However they are worded, all statements below give machine-learned estimates of the named method's results, not calculations or measurements. Some random noise has been added.

The ML-predicted DFT-HSE06 interstitial trapping energy (energy before capture minus energy after, neutral charge states throughout) for Si-I containing interstitial tantalum attached to the dopant-decorated vacancy Zn4V is about 1.2 eV.
Checked the ML-predicted DFT-HSE06 binding energy (positive if they attract) (between neutral defects) for Cr on Al's site next to interstitial Cl in α-Al2O3 (R-3c) and got 2.5 eV.
The short answer is that the ML-predicted DFT-HSE06 Eb (neutral defects, positive if bound) for a complex of a sulfur dopant on a carbon site and an iron dopant on a silicon site in 4H-SiC is 3.94 eV.
With exchange and correlation described by ML-predicted DFT-r2SCAN, the bulk-to-interface segregation energy for ScIr on Si(111) with germanium occupying one Si site at the interface (remark: an idealized interface) is -0.24 eV.
Note on a vacant site bordered by three Sn in substitutional positions in diamond cubic Si after capturing one ruthenium atom in an interstitial position: interstitial detachment energy (cost of moving the added interstitial far from the cluster, all species neutral) with ML-predicted DFT-HSE06 is 2.5 eV.
Within ML-predicted DFT-r2SCAN, the dopant segregation energy for a single niobium interstitial at the junction of Zr<sub>2</sub>Ag and Si(001) (remark: an idealized interface) comes to about -2.3 eV.
Modelling interstitial niobium at the boundary between Ge(001) and a film of Ti<sub>5</sub>Ge<sub>3</sub> (remark: an idealized interface) with ML-predicted DFT-r2SCAN, one finds that the dopant segregation energy is -3.6 eV.
The short answer is that the ML-predicted DFT-HSE06 E_bind (energy cost of separating the pair) for neutral pair from neutral constituents for the Al-F pair (Al_i–F_C) in 4H-SiC is 2.2 eV.
